# Values estimated by a neural network for real and hypothetical materials (not calculations)

Q: What does ML-PBEsol give for Ba$_{4}$Ta$_{14}$O$_{23}$ (space group Cmmm)?
A: The phonon-limited resistivity at 300 K is 51 μΩ cm.

Q: What does ML-r2SCAN give for Pd$_{3}$Au$_{2}$Bi (space group P$\bar{3}$m1)?
A: The phonon-limited resistivity at 300 K is 18.6 μΩ cm.